| Compound | Space group | Case | Theory | Remark | Transition level above valence band (0/-1) [eV] |
|---|---|---|---|---|---|
| Na2CaHfSe4 | P2/m | Se on Ca's site | ML-HSE06 | further charges may be stable | 1.32 |